Estimates, from a fitted model

Columns: ML-estimated Young's modulus [GPa]; ML-estimated Debye temperature [kelvins]
rhombohedral Cu$_{2}$Ge$_{3}$O$_{8}$ (R-3m, no. 166): 180 507
cubic Pd$_{4}$Sb$_{5.09}$Ge$_{6.91}$ (Im-3, no. 204): 110 256
CaMn2: 78 328
Zr$_{0.3}$Nb$_{0.7}$B$_{2}$: 541 868
TbAs$_{0.17}$N$_{0.83}$: 210 387
Al(NiS)2: 110 358
Zr$_{7}$F$_{6}$: 130 376
Dy5Mg5Al12Co4Si6: 160 462
InBTi: 210 464
Si$_{2}$Os: 300 492
Fe7Ru: 220 439
B2N: 340 1154
CaZn: 43 263
Ca$_{0.99}$Gd$_{0.01}$: 19 226
Zr$_{5}$SnP$_{2}$: 180 322
Zr$_{0.91}$Y$_{0.09}$O$_{1.926}$: 220 551
Sc2Ge2O7: 190 564
Rb$_{9}$Bi$_{13}$Se$_{24}$: 44 173
HoAlCr: 110 308
YC$_{8}$: 260 601
InFe3N: 240 422
Ti$_{10}$MnSi$_{4}$C$_{7}$: 320 714
Fe0.4Co0.6: 210 462
Ag$_{3}$P: 71 203